Task: estimate the ML-hybrid DFT (HSE06) result for double perovskite Ba₂HoSbO₆ (remark: 4f levels left out).
Answer: predicted bandgap 5.7 eV

Q: What does ML-hybrid DFT (HSE06) give for CsBaBi in #62?
A: The predicted bandgap is 1.4 eV.

Task: estimate the ML-hybrid DFT (HSE06) result for K3YSb2O6 in P-3m1.
Answer: predicted bandgap 3.9 eV

Q: What does ML-hybrid DFT (HSE06) give for Zn₂GeN₂ in #1?
A: The predicted bandgap is 0.1 eV.

Q: What does ML-hybrid DFT (HSE06) give for Sc₃Ti₂RhO₂ in #194?
A: The predicted bandgap is 0.0 eV.

Task: estimate the ML-hybrid DFT (HSE06) result for AlWO4 in Immm.
Answer: predicted bandgap 2.0 eV

Task: estimate the ML-hybrid DFT (HSE06) result for Ba₂MnS₃ in #6.
Answer: predicted bandgap 2.7 eV

Task: estimate the ML-hybrid DFT (HSE06) result for Ca₄IrMg in #15.
Answer: predicted bandgap 0.0 eV

Task: estimate the ML-DD-r²SCANH with spin-orbit coupling result for Cu3MoO6 in Fm-3m.
Answer: predicted bandgap 2.7 eV

Task: estimate the ML-hybrid DFT (HSE06) result for AgCrTiS₄ in #10.
Answer: predicted bandgap 0.8 eV

Task: estimate the ML-hybrid DFT (HSE06) result for BiCoF6 in R-3.
Answer: predicted bandgap 3.4 eV

Q: What does ML-hybrid DFT (HSE06) give for ZnP2 in P21/c?
A: The predicted bandgap is 1.4 eV.